| Formula | Symmetry | Theory | Spectral position of the reflectivity minimum [nm] |
|---|---|---|---|
| monoclinic Sc$_4$SiTe$_4$ | #12 | ML-r2SCAN+rVV10 | 469 |